ML estimates for real and hypothetical materials (not simulated directly)

TmIn (P4/mmm) was studied in ML-r²SCAN+rVV10, where its reflectance (650 nm) equals 51.3 %. Within ML-r²SCAN, La₂AuMg₄Ga₃ (P4̄m2) is found to have a reflectance (650 nm) of 56.2 %.